Surrogate-model predictions for real and hypothetical materials (not calculations).

ML-HSE06 gives Na(NH₃)B₃H₈ (Cc) an electronic permittivity of 2.26.
ML-r²SCAN+U and HSE06 gives SrPbCr(PO₄)₂ (P1̄) an electronic permittivity of 3.14.
ML-r²SCAN+U and HSE06 predicts that Na₂V(SO₄)F₃ (P1̄) has an electronic permittivity of 2.30.
ML-r²SCAN and r²SCAN+rVV10 gives AlGaSe3 (C2221) an electronic permittivity of 6.20.
ML-HSE06 predicts that Mg(H₂PO₄)₂·2H₂O (P2₁/c) has an electronic permittivity of 2.29.
ML-r2SCAN gives C₁₄H₁₉NO₅S (P2₁) an electronic permittivity by r2SCAN of 2.58.
ML-r²SCAN and r²SCAN+rVV10 gives Zn2TeS (I-42d) an electronic permittivity of 6.72.
ML-r²SCAN and r²SCAN+rVV10 predicts that Bi₄Se₃O₃ (P2₁/m) has an electronic permittivity of 11.0.